At the ML-r2SCAN with HSE06 band edges level, a chlorine atom occupying a phosphorus lattice site in triclinic P₂PtSi₃ in P1 (remark: further charges may be stable) shows a (+1/0) defect level above the top of the valence band of 0.8 eV.